Rough figures, taken from calculations and perturbed at random.

As for C for Si in plane 2 (site 3, with 1 Ti and 4 Si as neighbours) at a contact of amorphous Ti0.62Si0.38 on Si, sample 1, the segregation energy from the bulk with approximate HSE06 + SOC comes out at about 0.02 eV.
What does approximate DFT-r2SCAN give for the top of the highest hop in which the guest moves of vacancy-mediated Pd diffusion on the Ag sublattice in fcc silver? about 0.82 eV.
Question: For a C(O)-Al(Hf) pair in HZO (Pc, no. 7, ordered arrangement of the alloy atoms) (remark: the host may rearrange around Al_Hf–C_O(+5); Al_Hf–C_O(+5) may not be converged; the host may rearrange around Al_Hf(+1); the host may rearrange around C_O(+6); C_O(+6) may not be converged), what is the binding energy (positive if they attract) (Fermi level at the host's own trapped hole's level) in approximate DFT-HSE06? Answer: about 2.45 eV.
As for monolayer PtSTe stacked on monolayer Mo₀.₅W₀.₅S₂, the electron barrier from the lower sheet into the upper with approximate r²SCAN+rVV10 with HSE06 band edges comes out at -0.21 eV.
For reference, the approximate DFT-HSE06 metastable transition level above valence band (+1/0) for an Oᵢ-Al(Y) pair in C-type yttria is 0.80 eV.
Within the approximate PBE0 approximation, the transition level above valence band (+3/+1) for C on O's site next to Y on Hf's site in HfZrO4 (Pc, an ordered alloy) (remark: the host may rearrange around C_O–Y_Hf(+3)) takes the value about 3.38 eV.
Q: What is the approximate DFT-HSE06 segregation energy (from the interior of Ge) for GaAs on Ge(001) with Bi incorporated on Ge sites at the interface (2D concentration of 1.55×10¹⁴ atoms per cm²)? A: about -0.1 eV.
